Estimates, from a fitted model

# ML-estimated lattice thermal conductivity [W m⁻¹ K⁻¹]; ML-estimated bulk modulus [GPa]; ML-estimated formation enthalpy [eV/atom]; ML-estimated point of fusion [K]
ErPdSb | 4.98 100 -1.19 1800
TiMn1.2Ir1.8B2 | 11.5 270 -0.64 1900
Sb3Ru | 3.80 103 -0.23 1300
EuSr2Bi2 | 1.58 31.1 -1.10 1600
RuGe0.3Sb2Te0.7 | 1.67 88 -0.29 1200
Lu0.5Dy0.5AuSn | 5.0 92 -0.88 1600
CsIn2 | 0.62 20.1 -0.25 770
InSnSe3 | 1.19 33.9 -0.50 960
ErCd2Te2 | 1.26 42.2 -0.85 1400
Ge0.1Sb2Te0.9Ru | 1.33 78 -0.28 1200
Pb0.3Pd0.7S (space group Fm-3m) | 2.51 75 -0.43 1200
YMn2.65Zn15.89In3.3562Te0.1038 | 2.32 79 -0.16 1000
Zn0.4Fe0.6S | 5.5 65 -0.71 1400
Eu2Zn0.99Cd0.01Sb2 | 0.52 42.4 -0.98 1400
ZnInAgSe3 | 1.21 51 -0.59 1200
Rb3AlSb2 | 0.55 15.9 -0.54 930
Na9Mo8Br33 | 1.10 15.4 -1.16 730
Pr0.873Sm0.027Fe4Sb12 | 1.24 90 -0.21 1200
Ta3Sb2S6 | 4.41 84 -0.94 1600
GeIn3SbTe7 | 0.60 27.6 -0.29 840
TaCoSi | 19.7 235 -0.67 2200
Pb0.9Sn0.1S | 1.04 50 -0.50 1200
LiBiTe2 | 0.73 30.4 -0.54 1000
Ta0.81Ni0.1Co0.9Sb | 2.50 151 -0.31 1600